Estimates for ideal, clean interfaces

| Crystal | Method | Remark | Work of separation [J/m²] |
|---|---|---|---|
| SrCuAs(0001) with a HfB2(0001) overlayer | surrogate r²SCAN+rVV10 | this method failed a lab check: work of separation | 1.46 |
| RuSi(100) with a RuAl(100) overlayer | surrogate r²SCAN+rVV10 | this method failed a lab check: work of separation | 4.94 |
| B-terminated AlB2(0001) covered by Mo(110) | surrogate r²SCAN+rVV10 | this method has passed no lab check, and failed one on pairs that react | 5.01 |
| Cr(100) with a ScB2(10-11) overlayer | surrogate r²SCAN+rVV10 | - | 3.52 |
| GaGeTe(0001) with a Ti(0001) overlayer | surrogate r²SCAN+rVV10 | this method failed a lab check: work of separation | 1.71 |
| CrSb(0001) with a ScPd3(111) overlayer | surrogate r²SCAN+rVV10 | - | 1.93 |
| Sr(001) on C(0001) (graphite structure) | surrogate r²SCAN+rVV10 | this method failed its lab check | 0.68 |
| CaCd2As2(10-11) with a Tc(10-10) overlayer | surrogate r²SCAN+rVV10 | this method failed a lab check: work of separation | 1.93 |